Machine-learning estimates, not calculations

Formula  System  Functional  Remark  Transition level above valence band (0/-2) [eV]
cuprite Cu2O  Cl on O's site next to F on O's site  estimated HSE06  shallow levels aren't counted  1.66